Learned estimates of DFT results for possibly hypothetical materials.

When ReS2F2 (P-3m1) is calculated with ML-r2SCAN+rVV10 shifted to the HSE06 gap, the direct-transition absorption coefficient α(589 nm) is 0.0 per μm.
We ran ML-r2SCAN shifted to the HSE06 gap on ZnSnO3 (Pnma) and found that its direct-transition absorption coefficient α(589 nm) is 0.0 per μm.
We ran ML-r2SCAN+U shifted to the HSE06 gap on LiCoInF6 (P-31c) and found that its direct-transition absorption coefficient α(589 nm) is 0.0 per μm.
We ran ML-r2SCAN shifted to the HSE06 gap on FrMoF7 (P21/c) and found that its direct-transition absorption coefficient α(589 nm) is 0.0 per μm.
When LiYP4O12 (P21) is calculated with ML-r2SCAN shifted to the HSE06 gap, the direct-transition absorption coefficient α(589 nm) is 0.0 per μm.
When BaNdAgSe2S (Cmcm) is calculated with ML-r2SCAN+rVV10 shifted to the HSE06 gap, the direct-transition absorption coefficient α(589 nm) is 0.0 per μm.
When Co2OH3 (Imma) is calculated with ML-r2SCAN+U shifted to the HSE06 gap, the direct-transition absorption coefficient α(589 nm) is 0.0 per μm.
When strontium zinc niobate (P-3m1) is calculated with ML-r2SCAN+U shifted to the HSE06 gap, the direct-transition absorption coefficient α(589 nm) is 0.0 per μm.
We ran ML-r2SCAN shifted to the HSE06 gap on RbLiReH9 (Pnma) and found that its direct-transition absorption coefficient α(589 nm) is 0.0 per μm.
We ran ML-r2SCAN+rVV10 shifted to the HSE06 gap on Sn15H10ZnO7 (C2/c) and found that its direct-transition absorption coefficient α(589 nm) is 4.5 per μm.
When Li2UZrO6 (Fm-3m) is calculated with ML-r2SCAN shifted to the HSE06 gap with spin–orbit coupling, the direct-transition absorption coefficient α(589 nm) is 0.0 per μm.
We ran ML-r2SCAN shifted to the HSE06 gap on K2SrCeO4 (P2/m) and found that its direct-transition absorption coefficient α(589 nm) is 0.0 per μm.
When CsBeH3 (P21/c) is calculated with ML-r2SCAN shifted to the HSE06 gap, the direct-transition absorption coefficient α(589 nm) is 0.0 per μm.
When C15H13I2MnN3 (P-1) is calculated with ML-r2SCAN+rVV10 shifted to the HSE06 gap, the direct-transition absorption coefficient α(589 nm) is 0.0 per μm.
When TlMgBiCl6 (P312) is calculated with ML-r2SCAN+rVV10 shifted to the HSE06 gap, the direct-transition absorption coefficient α(589 nm) is 0.0 per μm.
We ran ML-r2SCAN shifted to the HSE06 gap on Ca2Lu2Si2O9 (P21/c) and found that its direct-transition absorption coefficient α(589 nm) is 0.0 per μm.
When HoAgTe2 (I41md) is calculated with ML-r2SCAN shifted to the HSE06 gap, the direct-transition absorption coefficient α(589 nm) is 2.6 per μm.
When LiTiInO4 (Cmcm) is calculated with ML-r2SCAN+U shifted to the HSE06 gap, the direct-transition absorption coefficient α(589 nm) is 0.0 per μm.
We ran ML-r2SCAN shifted to the HSE06 gap on garnet-type calcium scandium germanate and found that its direct-transition absorption coefficient α(589 nm) is 0.0 per μm.
When C11H10BrNO2 (P21) is calculated with ML-r2SCAN+rVV10 shifted to the HSE06 gap, the direct-transition absorption coefficient α(589 nm) is 0.0 per μm.
We ran ML-r2SCAN shifted to the HSE06 gap on Rb2TcH9 (P-62m) and found that its direct-transition absorption coefficient α(589 nm) is 0.0 per μm.
When CsAm(SO4)2 (P-3) is calculated with ML-r2SCAN shifted to the HSE06 gap, the direct-transition absorption coefficient α(589 nm) is 0.0 per μm.
We ran ML-r2SCAN shifted to the HSE06 gap on Na5Bi5Mo6W4O40 (I-4) and found that its direct-transition absorption coefficient α(589 nm) is 0.0 per μm.
We ran ML-r2SCAN+rVV10 shifted to the HSE06 gap on PF5 (C2/m) and found that its direct-transition absorption coefficient α(589 nm) is 0.0 per μm.
When Zn2O(TeO4) (C2/m) is calculated with ML-r2SCAN shifted to the HSE06 gap, the direct-transition absorption coefficient α(589 nm) is 0.0 per μm.
We ran ML-r2SCAN shifted to the HSE06 gap on SrInTaO5 (C2/c) and found that its direct-transition absorption coefficient α(589 nm) is 0.0 per μm.
When Ba2Sr2ScGaO7 (R-3) is calculated with ML-r2SCAN shifted to the HSE06 gap, the direct-transition absorption coefficient α(589 nm) is 0.0 per μm.
We ran ML-r2SCAN shifted to the HSE06 gap on MgGa2TeO6 (C2/c) and found that its direct-transition absorption coefficient α(589 nm) is 0.0 per μm.
When C14H28CoRb2O20 (P-1) is calculated with ML-r2SCAN+U+rVV10 shifted to the HSE06 gap, the direct-transition absorption coefficient α(589 nm) is 0.0 per μm.
When BaW(BO3)2 (P-1) is calculated with ML-r2SCAN+U shifted to the HSE06 gap, the direct-transition absorption coefficient α(589 nm) is 0.1 per μm.
When CaAcFe2O8 (I-4m2) is calculated with ML-r2SCAN+U shifted to the HSE06 gap, the direct-transition absorption coefficient α(589 nm) is 0.4 per μm.
When Na2MgSnSe4 (I-42m) is calculated with ML-r2SCAN shifted to the HSE06 gap, the direct-transition absorption coefficient α(589 nm) is 0.0 per μm.